# Neural-network predictions for possibly hypothetical materials (not calculations)

ML-r²SCAN run on Ca2Ga5O9Cl·H2O [P1, no. 1] finished: electronic permittivity = 3.08
ML-r2SCAN+rVV10 run on IrO2(100) [P4_2/mnm]/SiO2(100) [I-42d] junction (remark: this method failed a lab check) finished: work of separation = 2.75 J/m²
ML-r2SCAN with HSE06's shift run on a-Al18Ge17Te65 (remark: a learned potential made the glass; this method failed a lab check) finished: predicted Tauc gap = 0.74 eV
ML-BEEF-vdW, on RPBE's structures run on (031) InPdAc surface [Pnma, no. 62] finished: adsorption energy of O by BEEF-vdW = -1.92 eV
ML-r2SCAN+rVV10 run on a-(HfO2)0.612(MgO)0.367(Y2O3)0.02 (remark: a learned potential made the glass) finished: formation energy = -3.51 eV/atom
ML-r2SCAN+rVV10 run on a-Hf0.37Zr0.36Al0.27O0.782N0.722 (remark: a learned potential made the glass) finished: formation energy = -2.58 eV/atom
ML-r2SCAN+rVV10 run on La2InBi [Cmcm] finished: predicted band gap = 0.00 eV
an ML model of the study of adsorption in HSE06 (starting from r2SCAN's structures) run on (110) AlGaLi2Te4 surface [I-4, no. 82] finished: adsorption energy of CH3 by HSE06 = 0.85 eV
ML-r2SCAN with HSE06 band edges run on TaMoN on ZnO(0001) (remark: this method failed a lab check) finished: electron barrier = -0.62 eV
ML-r2SCAN+rVV10 run on Si12H10Br2S2 [P2_1, no. 4] finished: hole mass = 1.43 m_e
ML-r2SCAN+rVV10 with HSE06 band edges run on ErSb(100) [Fm-3m] on top of ZnTe(100) [F-43m] (remark: this method failed a lab check; 4f levels left out) finished: electron barrier = 1.50 eV
ML-r2SCAN with hybrid band edges run on a-Y0.8Sr0.2O1.4 on top of 4H-SiC (remark: a learned potential made the glass; this method failed a lab check) finished: electron barrier = -0.24 eV
ML-r²SCAN run on (001) TaGdBa2O6 surface [P-1, no. 2] finished: surface energy = 1.08 J/m²
ML-r2SCAN+rVV10 with HSE06 band edges run on NaHoS2(0001) [R-3m]/HfZrO4(001) [P2_1] [ferroelectric hafnia (100)] junction (remark: 4f levels left out) finished: valence offset (film less substrate) = 4.25 eV
ML-r2SCAN+rVV10 with HSE06 band edges run on HoHg(110) [Pm-3m] on top of AgCuS(010) [Cmcm] (remark: this method failed a lab check; 4f levels left out) finished: electron barrier = 0.37 eV
ML-r²SCAN run on PbCsBSe3 [P6_3/mmc, no. 194] finished: static dielectric constant = 19.5
ML-r²SCAN run on amorphous As81Y19 oxide (remark: a learned potential made the glass) finished: predicted gap with tail states = 3.45 eV
ML-r2SCAN+rVV10 run on Fe(110) in contact with Mo2N(100) (anti-anatase type) (remark: this method failed a lab check) finished: work of separation = 3.97 J/m²
ML-r2SCAN+rVV10 run on Pt2Sn2VScSe4 [Pmc2_1, no. 26] finished: predicted band gap = 0.00 eV
ML-HSE06 run on NbTiSr2O6 [P4/mmm, no. 123] finished: predicted band gap = 0.00 eV
ML-r2SCAN+U run on BiMg30SrO32 [P4/mmm, no. 123], at T = 300 K finished: isotopically pure lattice thermal conductivity = 10.3 W/(m K)
ML-r2SCAN+U run on bonaccordite (Ni2FeO5B), (010) surface, from the bulk band edges finished: ionization energy = 5.95 eV
ML-r²SCAN run on CaIr gate on a-HfO2 (remark: a learned potential made the glass; this method failed a lab check) finished: effective work function = 3.36 eV
ML-r²SCAN run on Hf4YN5 [P-6m2] finished: bulk modulus = 250 GPa